Estimates, from a fitted model

Each compound, then its ML-estimated static permittivity
Tl2S3: 23.8
Bi1 S2 Sb1 Te1: 122
Sm1 Ta1 Te4: 20.8
Ag2 Cu1 O2: 10.5
Sr5Ta1.5Nb2.5O15 (P-3m1, trigonal): 38.4
La0.6VBi0.4O4: 22.3
Ba3 O7 Ti2: 32.2
Cs1 K1 O4 W1: 6.5
Ca2 Ce1 Nb1 Se6: 21.0
Ia-3d K3Ho3Te2O12: 11.8
As2 Cs1 Ho1 O8 Rb2: 9.8
Cl3 Na1 Zn1 (R-3, rhombohedral): 6.5
Ge1 Hf1 Na2 Se5 (P21/c, monoclinic): 12.6
B4 Ho3 K1 O13 Si1: 10.5
Tl3Te3As: 30.8
Dy1 O3 Sm1: 21.4